Machine-learning estimates, not calculations

Within ML-estimated HSE06, a nitrogen–chromium defect pair (N_O–Crᵢ) in alpha-Al₂O₃ (space group R-3c) is found to have a complex binding energy for neutral pair from neutral constituents (positive if bound) of 3.53 eV.
A fluorine–scandium defect pair (F_O–Sc_Si) in alpha-quartz SiO₂ (space group P3₂21) was studied in ML-predicted HSE06, where its complex binding energy for EF at midgap (positive if bound) equals 2.47 eV.
Within estimated HSE06, a hafnium–hydrogen defect pair (Hf_Ga–Hᵢ) in wurtzite GaN is found to have a complex binding energy for neutral pair from neutral constituents (positive if bound) of 1.92 eV.
Within surrogate HSE06, a lithium–yttrium defect pair (Li_Mg–Y_Mg) in magnesium oxide (MgO) (space group Fm-3m) is found to have a complex binding energy for EF at the CBM (positive if bound) of 0.47 eV.
A gold–oxygen defect pair (Au_C–O_Si) in 4H-SiC was studied in ML-estimated HSE06, where its complex binding energy for neutral pair from neutral constituents (positive if bound) equals 3.18 eV.
Within surrogate HSE06, Lu on Si's site next to Sc on Si's site in β-Si3N4 (space group P63/m) is found to have a complex binding energy for (Lu_Si-Sc_Si) (q = -1) formed from Lu_Si (q = 0) + Sc_Si (q = -1) (positive if bound) of 0.16 eV.
Within ML-HSE06, Ag on Hf's site next to Ta on Hf's site in HfO2 (space group Pca21) is found to have a complex binding energy for neutral pair from neutral constituents (positive if bound) of 4.18 eV.
Within ML-predicted HSE06, an indium–copper defect pair (In_Ga–Cuᵢ) in monoclinic Ga₂O₃ is found to have a complex binding energy for EF at the CBM (positive if bound) of 0.26 eV.
Within ML-HSE06, a complex of the fluorine interstitial and the vanadium interstitial in diamond cubic Si (space group Fd-3m) is found to have a complex binding energy for (Fᵢ-vanadiumᵢ) (q = +1) formed from Fᵢ (q = +1) + vanadiumᵢ (q = 0) (positive if bound) of 1.35 eV.
Within estimated HSE06, a cadmium–tin defect pair (Cd_Ga–Sn_In) in indium gallium zinc oxide (InGaZnO₄) (space group P2/m) (an ordered alloy) is found to have a complex binding energy for EF at the VBM (positive if bound) of -0.06 eV.
An iron–rhenium defect pair (Fe_Zn–Re_Zn) in zinc-blende ZnSe was studied in surrogate HSE06, where its complex binding energy for (Fe_Zn-Re_Zn) (q = +2) formed from Fe_Zn (q = 0) + Re_Zn (q = +2) (positive if bound) equals 0.17 eV.
A cadmium–zinc defect pair (Cd_Al–Zn_Al) in wurtzite AlN was studied in ML-estimated HSE06, where its complex binding energy for (Cd_Al-Zn_Al) (q = -1) formed from Cd_Al (q = 0) + Zn_Al (q = -1) (positive if bound) equals 0.27 eV.